formula & space group & case & functional & remark & result \\
\hline
AlAs/Al0.6875Ga0.3125As0.6875P0.3125 heterostructure, pseudomorphic on GaAs(001) & - & - & ML-HSE06 + SOC & this method failed a lab check & conduction band offset Ec(Al0.6875Ga0.3125As0.6875P0.3125) − Ec(AlAs) 0.02 eV \\
P-3m1 HfTe2(0001) on Pmn21 Cu2MgSiS4(110) & - & - & ML-r2SCAN+rVV10 with HSE06 band edges & this method failed a lab check & ΦBn 2.32 eV \\
non-crystalline Te0.63Ca0.37O1.63 & - & - & ML-r2SCAN+rVV10 & a learned potential made the glass & Young modulus 44.6 GPa \\
YNi(SeO4)(OH)3 & Pnma & - & ML-r2SCAN+U and HSE06 & - & electronic dielectric constant 3.00 \\
P-4m2 InGaAs2(100) [zincblende (110)] on P63/mmc Ir(10-11), fit 4 & - & - & ML-r2SCAN+rVV10 & this method failed a lab check & work of separation 2.94 J/m² \\
MgSe/In0.625Al0.375As0.25P0.75 heterostructure, pseudomorphic on MgSe(110) & - & - & ML-HSE06 + SOC & this method failed a lab check & valence band offset Ev(MgSe) − Ev(In0.625Al0.375As0.25P0.75) -1.52 eV \\
BaOs on amorphous Al2O3 & - & - & ML-DFT (r2SCAN) & a learned potential made the glass & ideal work of separation with unrelaxed surfaces 1.80 J/m² \\
BaPb3S4 & Cmmm & S vacancy, in the growth that favours it most & ML-r2SCAN+rVV10 with HSE06 band edges & further charges may be stable & formation energy for EF in the middle of the band gap 0.58 eV \\
sodium dipotassium citrate (C6H5K2NaO7) & P-1 & In_O & ML-hybrid DFT (HSE06) & further charges may be stable & ε(-/0) − Ev 4.05 eV \\
Ba2HfOS3 & Pnnm & - & ML-DFT (r2SCAN) & without LO-TO splitting & maximum zone-center phonon frequency (no LO-TO splitting) 582 cm^-1 \\
C14H13N3OS & C222_1 & - & ML-r2SCAN+rVV10 & - & predicted band gap Eg 2.98 eV \\
CuAlO2 & R-3m & C on O's site, in the growth that favours it most & ML-r2SCAN with HSE06 band edges & further charges may be stable & formation energy for EF in the middle of the band gap 7.12 eV \\
HfMo2 deposited on Ge(111) & - & - & ML-r2SCAN with HSE06 band edges & this method failed a lab check & ΦBn 0.47 eV \\
BiMoO4 & Cmcm & Bi and Mo on each other's sites, charge: 0 & ML-DFT (r2SCAN) & - & energy required to interchange two atoms on nearby lattice sites 2.46 eV \\
Ba2Mg7In2Hg2Te14 & P3 & at 300 K & ML-r2SCAN+rVV10 & - & phonon thermal conductivity of the isotopically pure crystal 0.55 W/m·K \\
non-crystalline Ge33Se50Sn17 & - & - & ML-r2SCAN with HSE06's shift & a learned potential made the glass; this method failed a lab check & predicted Tauc gap 0.85 eV \\
HgSn3SbGe(100) slab & P2_1/m & - & ML-r2SCAN+rVV10 & - & surface formation energy 0.47 J/m² \\
Zr5Sn2C3(10-14) slab & R-3m & - & ML-DFT (r2SCAN) & - & surface formation energy 1.93 J/m² \\
tristrontium uranate (Sr3UO6) & R-3 & - & ML-hybrid DFT (HSE06) & - & electronic dielectric constant 3.30 \\
Au(100)/1L PtTe2 junction & - & - & ML-r2SCAN+rVV10 & - & work of separation without relaxation 1.06 J/m² \\
Sr2Bi2O2Te3 & C2/m & - & ML-DFT (r2SCAN) & - & CBM effective mass 0.37 m_0 \\
Al17Ir6MoO36 & P1 & - & ML-DFT (r2SCAN) & - & bulk modulus B0 231 GPa \\
β-Ga2O3/β-Al1.5Ga0.5O3 heterostructure, pseudomorphic on β-Ga2O3(001) & - & - & an ML model of a dielectric-dependent hybrid + SOC & this method failed a lab check & conduction band offset Ec(β-Al1.5Ga0.5O3) − Ec(β-Ga2O3) 1.26 eV \\
non-crystalline Si0.66Al0.29Y0.05O1.83 & - & - & ML-DFT (r2SCAN) & a learned potential made the glass & ΔEf -3.00 eV per atom \\
SrMg6Ge2 & P4/mmm & - & ML-DFT (r2SCAN) & - & unscreened plasma frequency 4.78 eV \\
Si0.28125Ge0.71875/Ge0.96875Sn0.03125 on Si0.5Ge0.5(001) & - & - & ML-HSE06 + SOC & this method failed a lab check & valence band offset Ev(Si0.28125Ge0.71875) − Ev(Ge0.96875Sn0.03125) -0.37 eV \\
orthorhombic TbVO3 & - & - & ML-r2SCAN+U & without LO-TO splitting & maximum zone-center phonon frequency (no LO-TO splitting) 676 cm^-1 \\
Fm-3m K2Pt(110) on F-43m GaAs(111)B & - & - & ML-r2SCAN+rVV10 with HSE06 band edges & - & valence band offset Ev(K2Pt) − Ev(GaAs) -0.74 eV \\
cubic Lu2O3(100)/pyrochlore Ca2Ta2O7(100) interface & - & - & ML-r2SCAN+rVV10 with HSE06 band edges & - & valence band offset Ev(Lu2O3) − Ev(Ca2Ta2O7) -1.36 eV \\
Ba3Lu4O9 & R3 & (10-11) surface, from the bulk band edges & ML-DFT (r2SCAN) & - & valence band maximum below the vacuum level 4.72 eV \\
AuAl2 deposited on CdS(0001) & - & - & ML-r2SCAN with HSE06 band edges & this method failed a lab check & ΦBn -0.14 eV \\
trigonal CaMg2As2(0001)/half-Heusler VFeSb(110) interface & - & - & ML-r2SCAN+rVV10 with HSE06 band edges & - & valence band offset Ev(CaMg2As2) − Ev(VFeSb) -0.28 eV \\